At the ML-r2SCAN+rVV10 level, Ca1 Pb2 Se4 Sn1 in P2/m, monoclinic shows an effective mass of electrons of 0.169 m₀.
According to ML-r2SCAN+rVV10, Cd2 F6 Hg1 in P3112, trigonal has an effective mass of electrons of 0.41 m₀.
At the ML-r2SCAN+rVV10 level, CH6BeBr3P in P-1, triclinic shows an effective mass of electrons of 0.82 m₀.
According to ML-r2SCAN+U, Al1 Bi3 O8 Zn2 in R-3m, rhombohedral has an effective mass of electrons of 0.60 m₀.
According to ML-r2SCAN+rVV10, without spin-orbit coupling, over all directions, PdPt2C3O12 in Cmmm has an effective mass of electrons of 1.30 m₀.
According to ML-r²SCAN, Sm2GeB2O8 in I-42d has an effective mass of electrons of 0.69 m₀.
At the ML-r²SCAN level, Al2 K5 O8 Tl5 in P213, cubic shows an effective mass of electrons of 1.09 m₀.
At the ML-r2SCAN+U level, MgNi2Pb3W2O12 in R3 shows an effective mass of electrons of 2.26 m₀.
At the ML-r2SCAN+rVV10 level, H2 O5 Pd2 Zn2 in C2/m, monoclinic shows an effective mass of electrons of 0.84 m₀.
At the ML-r2SCAN+rVV10 level, As2 Cs3 Cu3 S15 Y6 in Cmcm, orthorhombic shows an effective mass of electrons of 0.80 m₀.
According to ML-r²SCAN, Al1 O6 Rh3 in Ibam, orthorhombic has an effective mass of electrons of 1.26 m₀.
According to ML-r²SCAN, Ba4 Cu1 O12 W2 Y1 in P-1, triclinic has an effective mass of electrons of 1.03 m₀.